Approximate values: calculated results with some random noise added.

The segregation energy (from the interior of Si0.75Ge0.25) that approximate r2SCAN meta-GGA assigns to substitutional Pb on Ge or Si sites at the Si$_{0.75}$Ge$_{0.25}$/Si(001) interface (0.84×10¹⁴ cm⁻²) (remark: the alloy is an ordered stand-in) is about -0.02 eV.
In the case of a nearest-neighbor Ca$_{Hf}$–Ca$_{Hf}$ pair in baddeleyite-type HfO$_{2}$ (remark: the host may rearrange around Ca_Hf–Ca_Hf(0); the host may rearrange around Ca_Hf(0)), the binding energy (positive if they attract) (between neutral defects) from approximate HSE06 hybrid DFT is about 0.55 eV.
Entry for a nearest-neighbor Ga$_{Cd}$–V$_{Te}$ pair in CdTe: approximate HSE06 hybrid DFT transition level below conduction band (+1/-1) = about -0.43 eV.
Entry for a nearest-neighbor Al$_{Hf}$–Si$_{Hf}$ pair in ordered Hf$_{0.5}$Zr$_{0.5}$O$_{2}$ (Pc, atomically ordered alloy) (remark: the host may rearrange around Al_Hf–Si_Hf(+2); the host may rearrange around Al_Hf(+1)): approximate HSE06 hybrid DFT binding energy (positive if they attract) (Al_Hf(+1) + Si_Hf(+1) → Al_Hf–Si_Hf(+2)) = about 0.71 eV.
Note on the Mg–vacancy pair moving on the Ru sublattice in Ru: activation energy of diffusion with approximate r2SCAN meta-GGA is 4.70 eV.
Q: What is the approximate HSE06 hybrid DFT binding energy (positive if they attract) (C_Al(+1) + Hf_Al(+1) → C_Al–Hf_Al(+2)) for a nearest-neighbor C$_{Al}$–Hf$_{Al}$ pair in sapphire (Al$_{2}$O$_{3}$)? A: 0.57 eV.
The shift of the band offsets (AlAs less GaAs) obtained with approximate HSE06 hybrid DFT for interfacial As-site N in the AlAs/GaAs(001) heterostructure (1.56×10¹⁴ cm⁻²) is 0.0 eV.
For S on O's site next to Sn on Hf's site in monoclinic HfO2 (P21/c) (remark: a level of S_O–Sn_Hf may be missing), the metastable transition level below conduction band (0/-1) expected from approximate HSE06 hybrid DFT is 0.19 eV.
The approximate HSE06 hybrid DFT data give the binding energy (positive if they attract) (between neutral defects) for a nearest-neighbor B$_{Si}$–P$_{Si}$ pair in 4H-SiC as 3.31 eV.
The value we adopt for the approximate HSE06 hybrid DFT transition level above valence band (+1/0) of a nearest-neighbor Al$_{Zr}$–Y$_{Hf}$ pair in ordered Hf$_{0.5}$Zr$_{0.5}$O$_{2}$ (Pc, atomically ordered alloy) (remark: the host may rearrange around Al_Zr–Y_Hf(+1)) is about 0.26 eV.
For reference, the approximate r2SCAN meta-GGA transition level above valence band (+2/+1) for a nearest-neighbor As$_{Ge}$–As$_{Ge}$ pair in Ge is 0.34 eV.
Approximate HSE06 hybrid DFT migration barrier (within the (1 0 0) plane) for interstitial Ni (Ni$_{i}$) diffusion in monoclinic HfO$_{2}$ (P2$_{1}$/c, q = 0): about 2.5 eV.
The approximate HSE06 hybrid DFT data give the binding energy (positive if they attract) (between neutral defects) for a nearest-neighbor Mg$_{Ga}$–Si$_{Ga}$ pair in GaN as 4.05 eV.
For a nearest-neighbor F$_{O}$–V$_{O}$ pair in beta-Ga$_{2}$O$_{3}$ (C2/m), the approximate HSE06 hybrid DFT metastable transition level below conduction band (+2/+1) is about 2.4 eV.
Modelling a nearest-neighbor N$_{i}$–N$_{i}$ pair in m-HfO$_{2}$ (remark: N_i–N_i(+6) may not be converged) with approximate HSE06 hybrid DFT, one finds that the transition level above valence band (+6/+4) is 0.53 eV.
The approximate HSE06 hybrid DFT result for the transition level above valence band (0/-1) of V$_{Ge}$ in zinc-blende Si$_{0.5}$Ge$_{0.5}$ (atomically ordered alloy) (remark: v_Ge(0) can rearrange into a lower defect; v_Ge(-1) can rearrange into a lower defect) is about 0.31 eV.
In this work, the electron barrier for a film of LaS on 6H-SiC (0001) (remark: this method failed its lab check) at the approximate r2SCAN with HSE06 band edges level is 1.14 eV.
